Estimated by a model fitted to DFT

{"compound": "fcc Ag(110) on a cubic LaNi2(110) substrate", "method": "surrogate r²SCAN+rVV10", "work of separation [J/m²]": 2.3}
{"compound": "hexagonal Cr2AlC(10-10) on a rhombohedral PdCoO2(01-12) substrate", "method": "surrogate r²SCAN+rVV10", "work of separation [J/m²]": 2.6}
{"compound": "Ca(001) deposited on Nb-terminated 211 MAX-structured Nb2AlC(0001)", "method": "surrogate r²SCAN+rVV10", "remark": "this method has passed no lab check, and failed one on pairs that react", "work of separation [J/m²]": 2.2}
{"compound": "rhombohedral Ba2NF(10-14) on a cubic Si(100) substrate", "method": "surrogate r²SCAN+rVV10", "work of separation [J/m²]": 2.8}
{"compound": "tetragonal HfH2(101) on a tetragonal Cu2CdSnS4(001) substrate", "method": "surrogate r²SCAN+rVV10", "remark": "this method failed a lab check: work of separation", "work of separation [J/m²]": 1.3}
{"compound": "rock-salt ThSe(100) on a fcc Al(100) substrate", "method": "surrogate r²SCAN+rVV10", "work of separation [J/m²]": 1.4}
{"compound": "fcc Ag(110) on a hexagonal MgB2(0001) substrate", "method": "surrogate r²SCAN+rVV10", "work of separation [J/m²]": 2.4}
{"compound": "bcc Nb(110) on a cubic SrCl2(110) substrate", "method": "surrogate r²SCAN+rVV10", "remark": "this method failed a lab check: work of separation", "work of separation [J/m²]": 0.7}
{"compound": "P21/c MoO2(10-1) on Pm-3n Cr3Si(111)", "method": "surrogate r²SCAN+rVV10", "work of separation [J/m²]": 3.1}
{"compound": "tetragonal InGaP2(100) [zincblende (110)] on a cubic CuI(100) substrate", "method": "surrogate r²SCAN+rVV10", "work of separation [J/m²]": 0.5}
{"compound": "Pm-3m YMg(100) on Pnma NiSi(111)", "method": "surrogate r²SCAN+rVV10", "work of separation [J/m²]": 3.4}
{"compound": "orthorhombic ZrGe2(021) on a δ-Ni2Si(101) substrate", "method": "surrogate r²SCAN+rVV10", "work of separation [J/m²]": 2.7}
{"compound": "fcc Al(100) on a cubic RbCl(100) substrate", "method": "surrogate r²SCAN+rVV10", "remark": "this method failed a lab check: work of separation", "work of separation [J/m²]": 0.2}
{"compound": "P63mc ZnO(11-20) on P-3m1 MgBe2N2(0001)", "method": "surrogate r²SCAN+rVV10", "work of separation [J/m²]": 1.8}
{"compound": "tetragonal TaMoN(001) on a cubic CsHgF3(100) substrate", "method": "surrogate r²SCAN+rVV10", "remark": "this method failed a lab check: work of separation", "work of separation [J/m²]": 2.6}
{"compound": "V(110) deposited on Sr-terminated cubic perovskite-structured SrMoO3(001)", "method": "surrogate r²SCAN+rVV10", "remark": "this method has passed no lab check, and failed one on pairs that react", "work of separation [J/m²]": 1.8}